Estimated by a model fitted to DFT

## GaP(110) deposited on ZnSiAs2(110)
surrogate r2SCAN+rVV10 results
work of separation: 1.9 J/m²

## Sr2Si(001) deposited on TiO2(112) (I41/amd)
surrogate r2SCAN+rVV10 results
work of separation: 1 J/m²

## PdTe2(0001) deposited on CaSb2O6(10-11)
surrogate r2SCAN+rVV10 results
remark: this method failed a lab check: work of separation
work of separation: 0.4 J/m²

## film of Au(111) on wurtzite-type BeO(10−10)
surrogate r2SCAN+rVV10 results
remark: this method failed a lab check: a work of adhesion's change between two substrates
work of separation: 0.6 J/m²

## HfRu(100) deposited on NiS(10-11)
surrogate r2SCAN+rVV10 results
work of separation: 4 J/m²

## Cmc21 Zn2PN3(100) on F-43m CuCl(110)
surrogate r2SCAN+rVV10 results
work of separation: 0.3 J/m²

## Cu2GeTe3(010) deposited on AlSb(110)
surrogate r2SCAN+rVV10 results
remark: this method failed a lab check: work of separation
work of separation: 1.1 J/m²

## film of Li(110) on Y-terminated aluminium diboride-type YB2(0001)
surrogate r2SCAN+rVV10 results
remark: this method has passed no lab check, and failed one on pairs that react
work of separation: 1.4 J/m²

## Cu3Sn(100) deposited on Nb2GaC(0001)
surrogate r2SCAN+rVV10 results
work of separation: 3.8 J/m²

## MoP(0001) deposited on YSi(111)
surrogate r2SCAN+rVV10 results
work of separation: 3.7 J/m²

## C2/m Ni3Sn4(001) on R-3m Ti8C5(01-12)
surrogate r2SCAN+rVV10 results
work of separation: 2.4 J/m²

## AlB2(10-12) deposited on NdZn(110)
surrogate r2SCAN+rVV10 results
work of separation: 2.7 J/m²

## film of K(110) on spinel-type ZnAl2O4(001)
surrogate r2SCAN+rVV10 results
remark: this method failed a lab check: a work of adhesion's change between two substrates
work of separation: 0.9 J/m²

## Li3P(0001) deposited on WSe2(0001)
surrogate r2SCAN+rVV10 results
work of separation: 0.4 J/m²

## ZnF2(100) deposited on Ca4P2O(001)
surrogate r2SCAN+rVV10 results
work of separation: 1.6 J/m²

## Ta5B6(010) deposited on Ba3Nb2O8(0001)
surrogate r2SCAN+rVV10 results
remark: this method failed a lab check: work of separation
work of separation: 0.5 J/m²

## Ag(100) deposited on BaPd(010)
surrogate r2SCAN+rVV10 results
work of separation: 1.2 J/m²

## R-3m RbTmS2(10-14) on I4/mmm Th2N2Te(103)
surrogate r2SCAN+rVV10 results
work of separation: 1.2 J/m²

## K2Se3(100) deposited on CaPtO3(110)
surrogate r2SCAN+rVV10 results
work of separation: 1.2 J/m²

## Fm-3m Rh2P(110) on Fd-3m PrPt2(110)
surrogate r2SCAN+rVV10 results
work of separation: 3.1 J/m²

## α-W(111) deposited on Ta2GaC(0001)
surrogate r2SCAN+rVV10 results
work of separation: 4.9 J/m²

## YB2(10-10) deposited on LaGa2(0001)
surrogate r2SCAN+rVV10 results
work of separation: 3.9 J/m²

## Ra(110) deposited on VN(100)
surrogate r2SCAN+rVV10 results
work of separation: 1.1 J/m²

## TiAl(101) on HfN(001) (rock salt structure)
surrogate r2SCAN+rVV10 results
remark: this method has passed no lab check, and failed one on pairs that react
work of separation: 2.6 J/m²